Properties predicted by machine learning

Formula & Functional & Remark & Result \\
\hline
amorphous Si49Al44Y7 oxide & ML-hybrid DFT (HSE06) & a learned potential made the glass & predicted gap with tail states 5.71 eV \\
non-crystalline Al–Ta–Si–O (18.9 at.% Al, 13 at.% Ta, 2.4 at.% Si and 65.7 at.% O) & ML-hybrid DFT (HSE06) & a learned potential made the glass & predicted gap with tail states 4.95 eV \\
non-crystalline GaSiTeS (atomic ratio Ga:Si:Te:S = 3:18:72:7) & ML-hybrid DFT (HSE06) & a learned potential made the glass & predicted gap without tail states 1.53 eV \\
non-crystalline SiSbTeS (atomic ratio Si:Sb:Te:S = 11:12:46:31) & ML-r²SCAN+D3 & a learned potential made the glass & predicted gap without tail states 1.24 eV \\